rhombohedral Ca1 Cs4 F12 Mg3 (R3̄m), T/K = 300 by ML-DFT-r2SCAN => isotopically pure lattice thermal conductivity 1.8 W/(m K)
hexagonal Al6 F27 K1 Si2 (P6₃/mmc) by ML-DFT-r2SCAN => predicted band gap 7.7 eV